Task: estimate the ML-DFT (r2SCAN) result for Sr19Mg6Ge3O32 (P-3m1).
Answer: static dielectric constant 14.6

Task: estimate the ML-r2SCAN+rVV10 and HSE06 result for CsMnAs (P4/nmm).
Answer: static dielectric constant 10.5

Task: estimate the ML-r2SCAN+rVV10 and HSE06 result for WSbO5 (R32).
Answer: static dielectric constant 23.8

Q: What does ML-DFT (r2SCAN) give for KY2AgS4 (Cmcm)?
A: The static dielectric constant is 14.5.

Q: What does ML-PBEsol+U give for NbVO4 (Pbcn)?
A: The static dielectric constant is 54.5.

Task: estimate the ML-DFT (r2SCAN) result for Rb3GdSb2O6 (P-3m1).
Answer: static dielectric constant 9.4

Q: What does ML-r2SCAN and HSE06 give for RbNaSm2O4 (P6_3/mmc)?
A: The static dielectric constant is 15.2.

Q: What does ML-r2SCAN+rVV10 give for Bi2Te2S (R-3m)?
A: The static dielectric constant is 63.5.